Estimated by a model fitted to DFT

Task: estimate the ML-estimated r2SCAN+rVV10 result for P31c Si3N4(10-10) on P21/m ZrSe3(101).
Answer: work per unit area to separate the interface into two free surfaces 0.94 J m-2

Q: What does ML-estimated r2SCAN+rVV10 give for Pa-3 PdAs2 (100) covered by Fm-3m Al (100)?
A: The work per unit area to separate the interface into two free surfaces is 1.73 J m-2.

Q: What does ML-estimated r2SCAN+rVV10 give for R-3m B (10-11) covered by P-62m Pd2Si (10-10) (remark: this method failed a lab check: work of separation)?
A: The work per unit area to separate the interface into two free surfaces is 3.07 J m-2.

Q: What does ML-estimated r2SCAN+rVV10 give for TiAl(101) on CoSi(001) (FeSi structure) (remark: this method has passed no lab check, and failed one on pairs that react)?
A: The reversible work per unit area to separate the interface into two free surfaces is 3.74 J m-2.

Q: What does ML-estimated r2SCAN+rVV10 give for I4/mmm MoSi2 (001) covered by P42/mnm IrO2 (100)?
A: The work per unit area to separate the interface into two free surfaces is 3.51 J m-2.

Q: What does ML-estimated r2SCAN+rVV10 give for P-62m CaAgP (10-10) covered by P63/mmc WSe2 (0001)?
A: The work per unit area to separate the interface into two free surfaces is 0.59 J m-2.

Task: estimate the ML-estimated r2SCAN+rVV10 result for Fd-3m YRh2 (100) covered by R-3m Ti5Al2C3 (0001).
Answer: work per unit area to separate the interface into two free surfaces 4.03 J m-2

Task: estimate the ML-estimated r2SCAN+rVV10 result for Fm-3m Ac(100) on Pm-3n Nb3Au(100).
Answer: work per unit area to separate the interface into two free surfaces 2.66 J m-2

Q: What does ML-estimated r2SCAN+rVV10 give for Pa-3 CuS2(100) on C2/m SrBi2O4(100) (remark: this method failed a lab check: work of separation)?
A: The work per unit area to separate the interface into two free surfaces is 0.34 J m-2.

Q: What does ML-estimated r2SCAN+rVV10 give for P-3m1 Tm2O2S (01-11) covered by P63/mmc Er (10-10) (remark: this method failed a lab check: work of separation)?
A: The work per unit area to separate the interface into two free surfaces is 2.3 J m-2.

Task: estimate the ML-estimated r2SCAN+rVV10 result for Pm-3m CsHgF3 (100) covered by Im-3m Fe (100) (remark: this method failed a lab check: work of separation).
Answer: work per unit area to separate the interface into two free surfaces 2.48 J m-2

Q: What does ML-estimated r2SCAN+rVV10 give for P-4m2 InGaSb2 (100) [zincblende (110)] covered by Cmcm TaB (001) (remark: this method failed a lab check: work of separation)?
A: The work per unit area to separate the interface into two free surfaces is 2.07 J m-2.

Task: estimate the ML-estimated r2SCAN+rVV10 result for P-4m2 AlGaAs2 (112) [zincblende (110)] covered by P4/mmm FePd (001) (remark: this method failed a lab check: work of separation).
Answer: work per unit area to separate the interface into two free surfaces 2.22 J m-2

Q: What does ML-estimated r2SCAN+rVV10 give for P63/mmc Cr2AlC (0001) covered by Pm-3n Nb3Ge (111)?
A: The work per unit area to separate the interface into two free surfaces is 4.32 J m-2.

Q: What does ML-estimated r2SCAN+rVV10 give for P-3m1 CaZn2As2 (0001) covered by Pnma PtSi (101) (remark: this method failed a lab check: work of separation)?
A: The work per unit area to separate the interface into two free surfaces is 1.43 J m-2.

Task: estimate the ML-estimated r2SCAN+rVV10 result for P4/mmm BaNb4O6 (100) covered by P6/mmm YSi2 (10-10).
Answer: work per unit area to separate the interface into two free surfaces 3.15 J m-2

Task: estimate the ML-estimated r2SCAN+rVV10 result for P63/mmc CaIn2P2 (0001) covered by P-4m2 InGaSb2 (100) [zincblende (110)].
Answer: work per unit area to separate the interface into two free surfaces 1.3 J m-2

Task: estimate the ML-estimated r2SCAN+rVV10 result for Pnma SrIn2O4(001) on I4/mmm Bi2O2Se(101).
Answer: work per unit area to separate the interface into two free surfaces 0.76 J m-2

Task: estimate the ML-estimated r2SCAN+rVV10 result for Fm-3m KI (110) covered by P63/mcm Zr5Al3C (10-10) (remark: this method failed a lab check: work of separation).
Answer: work per unit area to separate the interface into two free surfaces 0.46 J m-2

Task: estimate the ML-estimated r2SCAN+rVV10 result for Pnma IrGe (011) covered by Fd-3m PrPt2 (100).
Answer: work per unit area to separate the interface into two free surfaces 3.17 J m-2

Task: estimate the ML-estimated r2SCAN+rVV10 result for Cmcm NiB(010) on R-3m LiPb(01-12).
Answer: work per unit area to separate the interface into two free surfaces 1.77 J m-2

Task: estimate the ML-estimated r2SCAN+rVV10 result for the YAlO3 (010)/Pb (111) interface (remark: this method failed a lab check: a work of adhesion's change between two substrates).
Answer: reversible work per unit area to separate the interface into two free surfaces 1.13 J m-2

Task: estimate the ML-estimated r2SCAN+rVV10 result for Ni(111) on BaO-ended BaSnO3(001) (cubic perovskite structure) (remark: this method failed a lab check: a work of adhesion's change between two substrates).
Answer: reversible work per unit area to separate the interface into two free surfaces 0.84 J m-2

Task: estimate the ML-estimated r2SCAN+rVV10 result for P63/mmc Zn(0001) on Pna21 MgGeN2(100) (remark: this method failed a lab check: work of separation).
Answer: work per unit area to separate the interface into two free surfaces 1.52 J m-2

Q: What does ML-estimated r2SCAN+rVV10 give for Cmcm Ta3N5 (001) covered by I-42d CuGaS2 (110)?
A: The work per unit area to separate the interface into two free surfaces is 1.47 J m-2.

Task: estimate the ML-estimated r2SCAN+rVV10 result for R-3c FeBO3 (0001) covered by P6422 TaSi2 (10-11) (remark: this method failed a lab check: work of separation).
Answer: work per unit area to separate the interface into two free surfaces 1.72 J m-2

Q: What does ML-estimated r2SCAN+rVV10 give for Fd-3m Bi2Ir2O7 (100) covered by I4/mmm TiAl3 (001)?
A: The work per unit area to separate the interface into two free surfaces is 3.12 J m-2.

Q: What does ML-estimated r2SCAN+rVV10 give for P63/mmc CuAlO2 (11-20) covered by I4/mmm In (101) (remark: this method failed a lab check: work of separation)?
A: The work per unit area to separate the interface into two free surfaces is 0.71 J m-2.

Task: estimate the ML-estimated r2SCAN+rVV10 result for Pm-3m SrTiO3 (110) covered by R-3c LaAlO3 (11-20).
Answer: work per unit area to separate the interface into two free surfaces 3.68 J m-2

Task: estimate the ML-estimated r2SCAN+rVV10 result for F-43m BeTe (100) covered by Fd-3m Si (110).
Answer: work per unit area to separate the interface into two free surfaces 1.44 J m-2

Task: estimate the ML-estimated r2SCAN+rVV10 result for P-3m1 AgScSe2 (10-10) covered by Cmc21 MoP2 (111) (remark: this method failed a lab check: work of separation).
Answer: work per unit area to separate the interface into two free surfaces 0.99 J m-2

Task: estimate the ML-estimated r2SCAN+rVV10 result for P42/mnm RuO2 (100) covered by Cmcm ScGe2 (010).
Answer: work per unit area to separate the interface into two free surfaces 3.78 J m-2